This document contains no calculations or measurements, only machine-learned estimates of what each named method would give. Some random noise has been added.

With ML-HSE06, the pair binding energy for substitutional Si on the In site next to C at an interstitial site in In0.5Ga0.5As, with In and Ga in alternate (001) planes (the real alloy is mostly random) (remark: all defects neutral) is 1.3 eV.
Note on the O vacancy directly beside Ga at a site normally held by La in rhombohedral LaAlO3: pair binding strength (energy by which the neutral pair lies below its separate neutral constituents) with ML-HSE06 is 1.3 eV.
The complex binding energy (sum of the two neutral formation energies minus that of the neutral pair) obtained with ML-HSE06 for the 1NN complex of the Sc interstitial with Na at an interstitial site in monoclinic HfO2 is 0.5 eV.
The ML-HSE06 functional places the pair stabilization energy (energy saved by combining two neutral defects into a neutral complex) for the Co interstitial as a nearest neighbour of Cr at an interstitial site in orthorhombic Si2N2O at 2.51 eV.
What does ML-HSE06 give for the binding energy of the 1NN complex of one Co atom in an interstitial position with the Zr_i defect in monoclinic HfO2 (remark: all defects neutral)? 0.15 eV.
